Within ML-r2SCAN, orthorhombic TaNd3O7 (Cmcm) is found to have a VB1–VB2 splitting of 0.013 eV.